Machine-learning estimates, not calculations

## monoclinic tungsten trioxide-type WO₃(010)/Be(0001) interface
ML-estimated r²SCAN+rVV10 results
remark: this method failed a lab check: a work of adhesion's change between two substrates
interface separation energy: 1.58 J/m2

## Fm3̄m Cu(111) deposited on P6₃/mmc Ru(0001)
ML-estimated r²SCAN+rVV10 results
work of separation per unit area: 3.94 J/m2

## I41/amd CaCrO4(101) on R-3c ZnCO3(10-14)
ML-estimated r²SCAN+rVV10 results
work of separation per unit area: 0.67 J/m2

## Pm-3m ScRh3(110) on Fm-3m K2PtCl6(110)
ML-estimated r²SCAN+rVV10 results
remark: this method failed a lab check: work of separation
work of separation per unit area: 1.73 J/m2

## Pm3̄m NdHg(100) deposited on Pbcn Mo₂C(111)
ML-estimated r²SCAN+rVV10 results
work of separation per unit area: 3.31 J/m2

## P4/nmm NdOBr(001) deposited on Pnma SrZrO₃(010)
ML-estimated r²SCAN+rVV10 results
work of separation per unit area: 0.48 J/m2

## P-3m1 PdTe2(0001) on I4/mmm La2BiO2(101)
ML-estimated r²SCAN+rVV10 results
work of separation per unit area: 1.2 J/m2

## R-3m Y2C(0001) on P63/mmc Co(10-11)
ML-estimated r²SCAN+rVV10 results
work of separation per unit area: 3.36 J/m2

## P6₃/mmc La(0001) deposited on I4/mmm VNi₃(112)
ML-estimated r²SCAN+rVV10 results
work of separation per unit area: 3.39 J/m2

## I4/m Nb4N5(001) on Fm-3m CaTe(100)
ML-estimated r²SCAN+rVV10 results
remark: this method failed a lab check: work of separation
work of separation per unit area: 0.73 J/m2

## I4/mmm NbGa3(112) on Pm-3m NiAl(110)
ML-estimated r²SCAN+rVV10 results
work of separation per unit area: 2.61 J/m2

## Fd3̄m HfW₂(110) deposited on R3̄c NdAlO₃(101̄4)
ML-estimated r²SCAN+rVV10 results
remark: this method failed a lab check: work of separation
work of separation per unit area: 2.68 J/m2